Surrogate-model predictions for real and hypothetical materials.

Q: What does ML-r2SCAN+rVV10 with HSE06 band edges give for WSSe monolayer (S side down) in contact with PdBi2 (remark: this method failed a lab check)?
A: The electron barrier is 0.26 eV.

Q: What does ML-r2SCAN+rVV10 with HSE06 band edges give for WSi2N4 monolayer in contact with NbSe2 (remark: this method failed a lab check)?
A: The electron barrier is 2.36 eV.

Q: What does ML-r2SCAN+rVV10 with HSE06 band edges give for antimonene monolayer in contact with Ni(100) (remark: this method failed a lab check)?
A: The electron barrier is 0.94 eV.

Task: estimate the ML-r2SCAN+rVV10 with HSE06 band edges result for PtSe2 monolayer in contact with Zn(10-10) (remark: this method failed a lab check).
Answer: electron barrier 0.74 eV

Q: What does ML-r2SCAN+rVV10 with HSE06 band edges give for monolayer ZrNCl on HfTe2 (remark: this method failed a lab check)?
A: The electron barrier is 0.32 eV.

Task: estimate the ML-r2SCAN+rVV10 with HSE06 band edges result for ZrSe2 monolayer in contact with VSe2 (remark: this method failed a lab check).
Answer: electron barrier 0.36 eV

Q: What does ML-r2SCAN+rVV10 with HSE06 band edges give for GaSe monolayer in contact with V(110) (remark: this method failed a lab check)?
A: The electron barrier is 1.46 eV.

Task: estimate the ML-r2SCAN+rVV10 with HSE06 band edges result for SnSe2 monolayer in contact with Ti(0001) (remark: this method failed a lab check).
Answer: electron barrier 0.66 eV

Task: estimate the ML-r2SCAN+rVV10 with HSE06 band edges result for Sb2Te3 monolayer in contact with Ti(10-11) (remark: this method failed a lab check).
Answer: electron barrier -0.14 eV

Task: estimate the ML-r2SCAN+rVV10 with HSE06 band edges result for monolayer GaTe on Hf(0001) (remark: this method failed a lab check).
Answer: electron barrier 0.73 eV

Task: estimate the ML-r2SCAN+rVV10 with HSE06 band edges result for PdS2 monolayer in contact with MoSi2(110) (remark: this method failed a lab check).
Answer: electron barrier 0.67 eV

Task: estimate the ML-r2SCAN+rVV10 with HSE06 band edges result for ZrNCl monolayer in contact with TiN(100) (remark: this method failed a lab check).
Answer: electron barrier -0.04 eV

Task: estimate the ML-r2SCAN+rVV10 with HSE06 band edges result for ZrNCl monolayer in contact with Nb(110) (remark: this method failed a lab check).
Answer: electron barrier -0.15 eV

Task: estimate the ML-r2SCAN+rVV10 with HSE06 band edges result for monolayer SnSe2 on Sn(100) (remark: this method failed a lab check).
Answer: electron barrier 0.06 eV

Q: What does ML-r2SCAN+rVV10 with HSE06 band edges give for HfS2 monolayer in contact with RhTe2 (remark: this method failed a lab check)?
A: The electron barrier is 0.33 eV.

Q: What does ML-r2SCAN+rVV10 with HSE06 band edges give for WSSe monolayer (S side down) in contact with Cu3Au(111) (remark: this method failed a lab check)?
A: The electron barrier is 0.47 eV.

Q: What does ML-r2SCAN+rVV10 with HSE06 band edges give for ZrSe3 monolayer in contact with Pb(100) (remark: this method failed a lab check)?
A: The electron barrier is 0.41 eV.

Q: What does ML-r2SCAN+rVV10 with HSE06 band edges give for TiS3 monolayer in contact with Pt3Sn(111) (remark: this method failed a lab check)?
A: The electron barrier is 0.21 eV.

Task: estimate the ML-r2SCAN+rVV10 with HSE06 band edges result for BiOBr monolayer in contact with PtTe (remark: this method failed a lab check).
Answer: electron barrier -0.04 eV

Q: What does ML-r2SCAN+rVV10 with HSE06 band edges give for α-In2Se3 monolayer (octahedral In down) in contact with PtTe (remark: this method failed a lab check)?
A: The electron barrier is -0.22 eV.

Q: What does ML-r2SCAN+rVV10 with HSE06 band edges give for MoSi2N4 monolayer in contact with Ta(110) (remark: this method failed a lab check)?
A: The electron barrier is 0.61 eV.

Q: What does ML-r2SCAN+rVV10 with HSE06 band edges give for monolayer PtSe2 on Ag(111) (remark: this method failed a lab check)?
A: The electron barrier is 0.73 eV.

Q: What does ML-r2SCAN+rVV10 with HSE06 band edges give for monolayer α-In2Se3 (octahedral In down) on Ga(010) (remark: this method failed a lab check)?
A: The electron barrier is -0.27 eV.

Task: estimate the ML-r2SCAN+rVV10 with HSE06 band edges result for WSe2 monolayer in contact with Zn(0001) (remark: this method failed a lab check).
Answer: electron barrier 0.72 eV